# Output of a DFT surrogate for known or invented materials (not calculations)

With ML-HSE06 + spin-orbit coupling, we obtain for the MgTe/Mg0.4375Hg0.5625Te interface, (110) orientation, at the in-plane lattice constant of MgTe (remark: this method failed a lab check) a band offset VBM(first layer) − VBM(second layer) of -0.76 eV.
Calculations on amorphous Zn95Al5 oxide with ML-r2SCAN with HSE06's shift (remark: a learned potential made the glass; this method failed a lab check) yield a predicted Tauc bandgap Eg of 2.21 eV.